Estimates, from a fitted model

# ML-estimated bandgap [eV]; ML-estimated linear thermal expansion coefficient [10⁻⁶/K]; ML-estimated bulk modulus [GPa]; ML-estimated enthalpy of formation ΔH_f [eV/at.]
PbTa2O6 is 3.3 5.7 152 -2.70
AgAlBa4Se6 is 2.7 15.0 42.6 -1.80
Hg3Te5 is 0.72 17.0 29.2 -0.11
Sr8.007Sn0.25Ge1.793Bi7.949Se24 is 0.73 16.2 40.6 -1.05
Bi4Eu3O9 is 1.7 12.5 61 -2.17
Rb2BaTa2S11 is 2.2 23.4 20.4 -1.14
MnNa2O2 is 2.7 22.0 66 -1.80
Mg3Cs2Se4 is 3.6 22.4 23.9 -1.53
SnH2C2S2N2Cl2 is 3.2 25.7 10.8 -0.18
TbV2SbO8 is 1.9 6.5 115 -2.62
As6Se7 is 1.9 30.1 14.3 -0.13
NiKAsSe4 is 1.1 23.6 20.6 -0.49
Cu3Gd6K7Sb16Se18 is 0.9 20.4 32.2 -0.96
Nb7Mn3O19 is 2.3 7.1 154 -2.77
FeCl3O9 is 3.0 26.8 22.8 -0.30
V1.7Nb0.3O5 is 2.2 10.1 67 -2.40
GaSb0.1P0.9 is 2.0 5.1 83 -0.47
SmCu3O3 is 2.2 10.4 108 -1.73
K2Rb2B10O17 is 5.7 21.1 33.7 -2.64
Bi2Be3 is 0.22 15.5 60 0.12
Ga0.94Fe0.06N is 2.8 4.1 196 -0.69
In1.92Al0.08NaAgSe4 is 1.6 9.8 36.9 -0.70
CsPbI0.24Br2.76 is 2.3 31.4 14.7 -1.38
Cd0.32Zn0.48In2.1Ag0.1Te4 is 1.1 9.6 29.5 -0.44